crystal, symmetry, functional, electron mass parallel to the c-axis [m_0]
CsGaSO3Cl3F, P1, ML-r2SCAN+rVV10, 0.74
Li5CoH8, Cmmm, ML-DFT (r2SCAN), 0.70
rubidium manganese trichloride, P63cm, ML-r2SCAN+U+rVV10, 17.6
Tl3MnF5, I4/mcm, ML-r2SCAN+U, 0.65
Na4AgVCl8, Cmmm, ML-r2SCAN+U, 9.4
BaBiAlO6, P312, ML-DFT (r2SCAN), 1.47
Ba4Si2B2PdO13, P1, ML-DFT (r2SCAN), 6.2
cesium tetrabromoaluminate, Pnna, ML-r2SCAN+rVV10, 0.39
YMgTiS4, Imma, ML-DFT (r2SCAN), 1.04
CaMg24Mn2Ni9O40, Cmce, ML-r2SCAN+U, 9.6
Rb2Pd4U6S17, P4/mnc, ML-DFT (r2SCAN), 4.8
Ba4PdHf2O10, Cmce, ML-DFT (r2SCAN), 4.7